Formula & Functional & Remark & Result \\
\hline
Ba$_2$ZnAs$_2$(110)/MgTa$_2$O$_6$(100) junction & ML-r2SCAN+rVV10 with HSE06 band edges & - & valence band offset (Ba$_2$ZnAs$_2$ relative to MgTa$_2$O$_6$) 4.22 eV \\
Sr$_2$NI(0001)/Ba$_2$ZnN$_2$(101) junction, fit 3 & ML-r2SCAN+rVV10 with HSE06 band edges & - & valence band offset (Sr$_2$NI relative to Ba$_2$ZnN$_2$) -2.13 eV \\
Na$_2$S(111)/InAs(111)A junction & ML-r2SCAN+rVV10 with HSE06 band edges & - & valence band offset (Na$_2$S relative to InAs) -2.11 eV \\
KCuO$_2$(010)/NaCl(110) junction & ML-r2SCAN+rVV10 with HSE06 band edges & - & valence band offset (KCuO$_2$ relative to NaCl) 1.76 eV \\
Nb$_2$O$_5$(111)/CuGaS$_2$(101) junction & ML-r2SCAN+rVV10 with HSE06 band edges & - & valence band offset (Nb$_2$O$_5$ relative to CuGaS$_2$) -2.89 eV \\
CeO$_2$(110)/CaAgP(10$\bar{1}$0) junction & ML-r2SCAN+rVV10 with HSE06 band edges & - & valence band offset (CeO$_2$ relative to CaAgP) -3.15 eV \\
Fd-3m MgIn2S4(100) on P63/mmc Al5C3N(0001) & ML-r2SCAN+rVV10 with HSE06 band edges & - & valence band offset (MgIn$_2$S$_4$ relative to Al$_5$C$_3$N) -1.92 eV \\
BaZnO$_2$(01$\bar{1}$2)/AgAlO$_2$(11$\bar{2}$0) junction & ML-r2SCAN+rVV10 with HSE06 band edges & - & valence band offset (BaZnO$_2$ relative to AgAlO$_2$) -0.35 eV \\
ScAlN$_2$(100) [wurtzite (11-20)]/InGaO$_3$(10$\bar{1}$2) junction & ML-r2SCAN+rVV10 with HSE06 band edges & - & valence band offset (ScAlN$_2$ relative to InGaO$_3$) 1.81 eV \\
SrSi$_6$N$_8$(010)/SrTiO$_3$(100) junction & ML-r2SCAN+rVV10 with HSE06 band edges & - & valence band offset (SrSi$_6$N$_8$ relative to SrTiO$_3$) 1.52 eV \\
BaMg$_2$P$_2$(0001)/K$_2$SO$_4$(010) junction & ML-r2SCAN+rVV10 with HSE06 band edges & - & valence band offset (BaMg$_2$P$_2$ relative to K$_2$SO$_4$) 4.38 eV \\
Sr$_2$NBr(10$\bar{1}$4)/ZrSiO$_4$(100) junction & ML-r2SCAN+rVV10 with HSE06 band edges & - & valence band offset (Sr$_2$NBr relative to ZrSiO$_4$) 3.67 eV \\
I41/amd BaCu2O2(001) on I4/mmm Ba3In2O6(001) & ML-r2SCAN+rVV10 with HSE06 band edges & - & valence band offset (BaCu$_2$O$_2$ relative to Ba$_3$In$_2$O$_6$) 0.99 eV \\
P-3m1 MgBr2(0001) on F-43m InP(110) & ML-r2SCAN+rVV10 with HSE06 band edges & - & valence band offset (MgBr$_2$ relative to InP) -2.57 eV \\
MgSe(100)/Gd$_3$BiO$_3$(001) junction & ML-r2SCAN+rVV10 with HSE06 band edges & 4f levels left out & valence band offset (MgSe relative to Gd$_3$BiO$_3$) -2.97 eV \\
I41/amd GdVO4(100) on F-43m AlAs(110) & ML-r2SCAN+rVV10 with HSE06 band edges & 4f levels left out & valence band offset (GdVO$_4$ relative to AlAs) -3.69 eV \\
CaMg$_2$N$_2$(0001)/hexagonal MoS$_2$(0001) junction & ML-r2SCAN+rVV10 with HSE06 band edges & - & valence band offset (CaMg$_2$N$_2$ relative to MoS$_2$) 0.74 eV \\
AlInAs$_2$(001) [zincblende (100)]/Si(100) junction, fit 2 & ML-r2SCAN+rVV10 with HSE06 band edges & - & valence band offset (AlInAs$_2$ relative to Si) -0.24 eV \\
C2/m Al2O3(100) on P-6m2 GaSe(0001) & ML-r2SCAN+rVV10 with HSE06 band edges & - & valence band offset (Al$_2$O$_3$ relative to GaSe) -2.43 eV \\
SrTe(100)/Zn$_2$SnO$_4$(010) [spinel (110)] junction, fit 3 & ML-r2SCAN+rVV10 with HSE06 band edges & - & valence band offset (SrTe relative to Zn$_2$SnO$_4$) 1.99 eV \\
Bi$_2$O$_2$Se(103)/Ga$_2$AsP(100) [zincblende (110)] junction & ML-r2SCAN+rVV10 with HSE06 band edges & - & valence band offset (Bi$_2$O$_2$Se relative to Ga$_2$AsP) -0.77 eV \\
LaSeF(10$\bar{1}$0)/Si(110) junction, fit 4 & ML-r2SCAN+rVV10 with HSE06 band edges & - & valence band offset (LaSeF relative to Si) -1.29 eV \\
BaO(100)/Cu$_2$CdSnTe$_4$(001) junction & ML-r2SCAN+rVV10 with HSE06 band edges & - & valence band offset (BaO relative to Cu$_2$CdSnTe$_4$) -1.31 eV \\
Cs$_2$O(0001)/BaMg$_2$Sb$_2$(0001) junction & ML-r2SCAN+rVV10 with HSE06 band edges & - & valence band offset (Cs$_2$O relative to BaMg$_2$Sb$_2$) 0.69 eV \\
Cmc21 Al4CO4(110) on Cmcm AgCuS(010) & ML-r2SCAN+rVV10 with HSE06 band edges & - & valence band offset (Al$_4$CO$_4$ relative to AgCuS) -1.93 eV \\
Sb$_2$Se$_3$(100)/CaF$_2$(111) junction & ML-r2SCAN+rVV10 with HSE06 band edges & - & valence band offset (Sb$_2$Se$_3$ relative to CaF$_2$) 4.23 eV \\
PbS(110)/GaP(110) junction & ML-r2SCAN+rVV10 with HSE06 band edges & - & valence band offset (PbS relative to GaP) 0.21 eV \\
CuBr(110)/ZrOS(110) junction & ML-r2SCAN+rVV10 with HSE06 band edges & - & valence band offset (CuBr relative to ZrOS) 1.37 eV \\
RuGe(100)/ZrSe$_2$(0001) junction & ML-r2SCAN+rVV10 with HSE06 band edges & - & valence band offset (RuGe relative to ZrSe$_2$) 0.38 eV \\
Fddd RuAl2(001) on Fd-3m C(100) & ML-r2SCAN+rVV10 with HSE06 band edges & - & valence band offset (RuAl$_2$ relative to C) 1.40 eV \\
ZnGeP$_2$(100)/Bi$_2$S$_3$(100) junction & ML-r2SCAN+rVV10 with HSE06 band edges & - & valence band offset (ZnGeP$_2$ relative to Bi$_2$S$_3$) 1.11 eV \\
BaBr$_2$(101)/Tb$_2$O$_2$Te(102) junction, fit 2 & ML-r2SCAN+rVV10 with HSE06 band edges & 4f levels left out & valence band offset (BaBr$_2$ relative to Tb$_2$O$_2$Te) -3.01 eV \\